compound	symmetry	case	theory	remark	energy of defect formation with the Fermi level at the gap centre [eV]
monoclinic BiSb₇Te₁₂	C2/m	Agᵢ center, growth conditions giving the lowest defect formation energy	ML-r2SCAN+rVV10 with HSE06 band edges	further charges may be stable	0.74